Estimates, from a fitted model

Columns: ML-estimated lattice constant a [Å]; ML-estimated energy of formation [eV/atom]; ML-estimated Debye temperature [kelvin]; ML-estimated modulus of rigidity [GPa]
tetragonal H2TiPbO5 (P4/nmm) | 5.748 -1.7 358 37.6
hexagonal ErMg0.4Sn1.6 (P63/mmc) | 5.321 -0.61 236 35.0
cubic Ni2FeAl3 (Fd-3m) | 6.105 -0.52 526 83
Ca2In3Pd (P63/mmc) | 7.44 -0.64 237 26.1
hexagonal Lu2Al2S3Cu2Cl8 (P63/m) | 8.35 -1.8 213 13.7
Zr2MgC (P63/mmc) | 3.303 -0.58 414 60
Ce3YSb5 (P63/mcm) | 10.41 -1.2 222 35.3
cubic RhNd3O (Pm-3m) | 5.280 -1.5 205 28.6
HoCo3.75Al1.25 (P6/mmm) | 5.498 -0.39 375 62
cubic Sc0.86V0.14N0.81O0.16 (Fm-3m) | 5.838 -2.2 690 121
trigonal Mg3CoTa6N6 (P-31m) | 4.348 -1.0 426 129
tetragonal MnTl2SiS4 (I-42m) | 8.04 -0.75 183 13.3
cubic Ba0.92Ni4Sb10.16Sn1.84 (Im-3) | 10.03 -0.31 253 42.7
tetragonal ErTeAgS (I-42d) | 6.67 -1.2 194 23.2
cubic Ni4Sn4Er3 (I-43m) | 7.20 -0.64 294 51
tetragonal K3Br5Pb (P41) | 9.71 -1.6 136 6.8
tetragonal Cs2CuCl3.28F0.72 (I4/mmm) | 6.260 -1.8 143 6.8
trigonal CeLi3Sb2 (P-3m1) | 4.666 -0.9 288 31.6
cubic Rb2Sn0.98I0.02Cl6 (Fm-3m) | 10.43 -1.7 153 6.4
tetragonal ZrNdGe (P4/nmm) | 4.183 -0.8 276 43.4
tetragonal RhBiGd (I41md) | 6.71 -0.8 190 35.1
cubic ErAu0.9Ir0.1 (Pm-3m) | 5.332 -0.9 194 33.4
cubic Mg4Si6Pt7 (Im-3m) | 8.40 -0.8 321 71
tetragonal CuCs3I5 (I4/mcm) | 10.55 -1.3 101 5.2
tetragonal Ti4LaBa2NaO12 (I4/mcm) | 4.775 -3.4 489 82
trigonal SnAlBaH (P3m1) | 4.533 -0.56 284 29.9
cubic Tb2.91Ce0.09Pd6Al2H0.3 (Im-3m) | 7.64 -0.9 243 41.2
trigonal CoNb2SrBa2O9 (P-3m1) | 5.487 -3.0 429 71
tetragonal Gd0.56Sm0.44Fe2Ge2 (I4/mmm) | 4.014 -0.52 338 55
cubic PbTa3 (Pm-3n) | 5.242 0.02 182 45.7
cubic MgS0.9Se0.1 (Fm-3m) | 5.808 -1.7 510 51
cubic Al12ScEr3 (Pm-3m) | 4.246 -0.44 436 60